Estimated by a model fitted to DFT

We ran ML-estimated HSE06 on a complex of Y substituting for Hf and an interstitial N atom in m-HfO2 and found that its binding energy for Y_Hf[-] + N_i[3-] -> (Y_Hf-N_i)[4-] (energy cost of separating the pair) is -0.35 eV.
We ran ML-estimated HSE06 on a complex of Ba substituting for Be and Na substituting for Be in wurtzite BeO (P6_3mc, hexagonal) and found that its binding energy for Ba_Be[+] + Na_Be[0] -> (Ba_Be-Na_Be)[+] (energy cost of separating the pair) is 1.31 eV.
When a complex of O on the La site and an interstitial Fe atom in hexagonal La2O3 is calculated with ML-HSE06, the binding energy for O_La[0] + Fe_i[+] -> (O_La-Fe_i)[+] (energy cost of separating the pair) is 1.91 eV.
When a complex of Ga substituting for P and Y substituting for In in cubic InP (F-43m, cubic) is calculated with estimated HSE06, the binding energy for Ga_P[0] + Y_In[0] -> (Ga_P-Y_In)[0] (energy cost of separating the pair) is 0.17 eV.
When a complex of Ca substituting for Zn and Mg substituting for Zn in ZnTe (F-43m, cubic) is calculated with ML-predicted HSE06, the binding energy for Ca_Zn[0] + Mg_Zn[0] -> (Ca_Zn-Mg_Zn)[0] (energy cost of separating the pair) is 0.04 eV.
We ran ML-estimated HSE06 on a complex of N substituting for As and an interstitial F atom in zinc blende GaAs and found that its binding energy for N_As[0] + F_i[-] -> (N_As-F_i)[-] (energy cost of separating the pair) is 0.34 eV.
When N on O's site next to interstitial Fe in anatase TiO2 (I41/amd) is calculated with ML-HSE06, the binding energy for Fermi energy at mid-gap (energy cost of separating the pair) is -0.76 eV.
We ran ML-HSE06 on a complex of Mg substituting for Hf and Ni substituting for Hf in zircon-type HfSiO4 and found that its binding energy for Mg_Hf[2-] + Ni_Hf[3-] -> (Mg_Hf-Ni_Hf)[5-] (energy cost of separating the pair) is -1.64 eV.
We ran ML-estimated HSE06 on a complex of a vacancy on the O sublattice and an interstitial N atom in monoclinic Ga2O3 and found that its binding energy for neutral defects (energy cost of separating the pair) is 1.63 eV.
We ran ML-predicted HSE06 on In on C's site next to a vacancy of C in 3C-SiC (F-43m) and found that its binding energy for In_C[0] + V_C[2+] -> (In_C-V_C)[2+] (energy cost of separating the pair) is 2.12 eV.
When a complex of Al substituting for Cu and K substituting for Cu in cuprite (Cu2O) is calculated with ML-estimated HSE06, the binding energy for neutral defects (energy cost of separating the pair) is 0.12 eV.
When Sb on Zn's site next to Sn on In's site in InGaZnO4 (P2/m) (an ordered alloy) is calculated with surrogate HSE06, the binding energy for Fermi energy at mid-gap (energy cost of separating the pair) is -0.89 eV.
When a complex of interstitial N and an interstitial Na atom in wurtzite AlN (P6_3mc, hexagonal) is calculated with ML-predicted HSE06, the binding energy for N_i[0] + Na_i[+] -> (N_i-Na_i)[+] (energy cost of separating the pair) is 0.47 eV.
When a complex of Ti substituting for Sn and an interstitial Cl atom in tetragonal SnO is calculated with surrogate HSE06, the binding energy for neutral defects (energy cost of separating the pair) is 0.45 eV.
We ran ML-estimated HSE06 on a complex of Se substituting for O and an interstitial vanadium atom in wurtzite ZnO and found that its binding energy for Fermi energy at the conduction band edge (energy cost of separating the pair) is 0.18 eV.
When a complex of substitutional Mg and substitutional Sc in diamond (C) is calculated with ML-estimated HSE06, the binding energy for neutral defects (energy cost of separating the pair) is 6.42 eV.
When Ge on Sn's site next to Mg on Sn's site in rutile SnO2 (P42/mnm) is calculated with ML-HSE06, the binding energy for Ge_Sn[0] + Mg_Sn[+] -> (Ge_Sn-Mg_Sn)[+] (energy cost of separating the pair) is 0.54 eV.
When Cl on Te's site next to Nb on Cd's site in zinc-blende CdTe (F-43m) is calculated with ML-HSE06, the binding energy for Fermi energy at the conduction band edge (energy cost of separating the pair) is 0.28 eV.
When a complex of Hf substituting for Mg and a vacancy on the Mg sublattice in MgO (Fm-3m, cubic) is calculated with ML-estimated HSE06, the binding energy for neutral defects (energy cost of separating the pair) is 11.24 eV.
We ran surrogate HSE06 on a complex of substitutional In and an interstitial Be atom in diamond cubic Si (Fd-3m, cubic) and found that its binding energy for In_Si[-] + Be_i[2+] -> (In_Si-Be_i)[+] (energy cost of separating the pair) is 1.24 eV.
When a complex of Se substituting for N and an interstitial C atom in wurtzite GaN (P6_3mc, hexagonal) is calculated with surrogate HSE06, the binding energy for Se_N[+] + C_i[2+] -> (Se_N-C_i)[3+] (energy cost of separating the pair) is -1.25 eV.
When a complex of Ti substituting for Si and interstitial N in β-Si3N4 is calculated with estimated HSE06, the binding energy for neutral defects (energy cost of separating the pair) is 0.82 eV.
When a complex of an interstitial O atom and an interstitial O atom in diamond-cubic Ge (Fd-3m, cubic) is calculated with ML-predicted HSE06, the binding energy for O_i[0] + O_i[0] -> (O_i-O_i)[0] (energy cost of separating the pair) is 0.6 eV.
When a complex of Ga substituting for O and Sn substituting for Ge in rutile GeO2 is calculated with ML-HSE06, the binding energy for neutral defects (energy cost of separating the pair) is 0.15 eV.